Surrogate-model predictions

We ran surrogate HSE06 on substitutional potassium on the aluminum sublattice beside an Al_O substitution in α-Al2O3 (remark: shallow levels aren't counted) and found that its thermodynamic charge transition level (+1/-1) from the valence band is 4.66 eV. When a complex of substitutional Hf on the Ga sublattice and a Co atom at an interstitial site in wurtzite GaN [P63mc] is calculated with ML-predicted HSE06 (remark: shallow levels aren't counted), the energy of the +2/+1 transition above the valence band top is 3.08 eV. We ran ML-estimated HSE06 on an extra, interstitial nitrogen atom next to an oxygen atom at an interstitial site in β-Ga2O3 [C2/m] (remark: shallow levels aren't counted) and found that its 0/-1 ionization level above the VBM is 2.66 eV. We ran ML-estimated HSE06 on a nearest-neighbor pair of a vacant O site and a Cd atom occupying a Hf site in monoclinic HfO2 (remark: shallow levels aren't counted) and found that its transition level above valence band (+2/0) is 0.7 eV. When substitutional oxygen on the silicon sublattice beside substitutional aluminum on the silicon sublattice in 4H-SiC is calculated with ML-predicted HSE06 (remark: shallow levels aren't counted), the +1/0 charge-state transition energy above the VBM is 1.09 eV. When the N vacancy with a vacant N site as its nearest neighbour in beta-Si3N4 [P63/m] is calculated with ML-predicted HSE06 (remark: shallow levels aren't counted), the ε(-1/-2) above the valence band maximum is 3.48 eV. When Ge occupying one Zr site next to a single Fe atom replacing Zr in monoclinic ZrO2 [P21/c] is calculated with ML-predicted HSE06 (remark: shallow levels aren't counted), the thermodynamic 0/-1 level above the valence band is 1.33 eV. When substitutional C on the Al site next to the Li_Al substitutional defect in w-AlN is calculated with ML-HSE06 (remark: shallow levels aren't counted), the ε(+1/0) referenced to the valence band edge is 0.91 eV. We ran estimated HSE06 on the Ga_O-Hf_Si pair in α-quartz SiO2 [P3221] (remark: shallow levels aren't counted) and found that its +3/+2 ionization level above the VBM is 1.81 eV. When the nearest-neighbour pair of Al substituting for Zr and Ca occupying one Hf site in HfZrO4 [Pc] (an ordered alloy) is calculated with ML-estimated HSE06 (remark: shallow levels aren't counted), the thermodynamic 0/-1 level above the valence band is 1.08 eV. When Ag on In's site next to Mo on In's site in cubic InP [F-43m] is calculated with ML-predicted HSE06 (remark: shallow levels aren't counted), the transition level above valence band (+1/0) is 0.75 eV. When the Li_W-Sn_W pair in 2H-WSe2 is calculated with surrogate HSE06 (remark: shallow levels aren't counted), the transition level above valence band (-2/-3) is 1.09 eV. We ran ML-predicted HSE06 on Be occupying one C site directly beside Ag substituting for C in diamond (remark: shallow levels aren't counted) and found that its 0/-1 level, VBM-referenced is 2.59 eV.